ML estimates for known or invented materials

[ML-r2SCAN+rVV10] In3SbS4 in C2/m: estimated band gap = 0.9 eV